ML-r2SCAN+rVV10 with HSE06 band edges predicts that PtAl(110) [P2$_{1}$3] on LaAlO$_{3}$(110) [Pm$\bar{3}$m] (remark: this method failed a lab check) has an electron barrier of 1.03 eV. ML-DFT-r2SCAN predicts that MnAl5Fe3Ni12Ir6 [P-3] has a plasma frequency of 3.01 eV. ML-DFT-r2SCAN gives the (110) V$_{4}$Cu$_{3}$S$_{8}$ surface [Cm, No. 8] a surface energy of 0.54 J/m2. ML-DFT-HSE06 predicts that the (101) surface of Fr4RuPt3F24 [P1] (from the bulk band edges) has an ionization potential of 8.68 eV. ML-r2SCAN+rVV10 gives amorphous As31Sb12Ga5Se52 (remark: a learned potential made the glass) a density of 4.74 g/cm³. ML-DFT-r2SCAN gives W2TcBe4B4 [I4/mmm] a bulk modulus of 257 GPa. ML-r2SCAN with HSE06's shift predicts that Sr$_{0.44}$La$_{0.28}$Zr$_{0.16}$Hf$_{0.12}$O$_{1.42}$ glass (remark: a learned potential made the glass; this method failed a lab check) has a predicted Tauc gap of 4.96 eV. ML-r2SCAN with HSE06 band edges predicts that RuGa in contact with O-terminated diamond(100) (remark: this method failed a lab check) has an electron barrier of 3.55 eV.